{"formula": "Rh6ZrSr3Se14", "sg": "Imm2", "case": "Zr-site Al", "xc": "ML-HSE06", "remark": "further charges may be stable", "(+1/0) level relative to the valence band maximum [eV]": 0.16}
{"formula": "PbZrO3/Ca0.5Pb0.5HfO3 on BaHf0.5Sn0.5O3(001)", "xc": "an ML model of a dielectric-dependent hybrid+SOC", "remark": "this method failed a lab check", "conduction band offset ΔE_c (positive if lower in PbZrO3) [eV]": 1.20}
{"formula": "Co2Y2CaGe3O12", "sg": "I41/acd", "xc": "ML-r2SCAN+U", "estimated bandgap [eV]": 3.03}
{"formula": "In0.5Al0.0625Ga0.4375As/In0.125Al0.1875Ga0.6875As heterostructure, strained to InP (001)", "xc": "ML-HSE06+SOC", "remark": "this method failed a lab check", "valence band offset ΔE_v (positive if lower in In0.125Al0.1875Ga0.6875As) [eV]": -0.06}
{"formula": "TaPtCuO6", "sg": "P42nm", "case": "neutral vacancy on the O sublattice, O-rich limit", "xc": "ML-HSE06", "defect formation energy [eV]": 1.54}
{"formula": "β-In0.25Al0.75GaO3/β-AlGaO3 heterostructure, strained to β-In0.25Ga1.75O3 (001)", "xc": "an ML model of a dielectric-dependent hybrid+SOC", "remark": "this method failed a lab check", "conduction band offset ΔE_c (positive if lower in β-Al0.75In0.25GaO3) [eV]": 0.39}
{"formula": "amorphous Si51Co49 oxide", "xc": "ML-r2SCAN+rVV10", "remark": "a learned potential made the glass", "density [g/cm³]": 3.30}
{"formula": "iridium", "sg": "Fm-3m", "case": "single platinum impurity atom", "xc": "ML-r²SCAN", "ΔH_sol (elemental solute reference) [eV]": 0.26}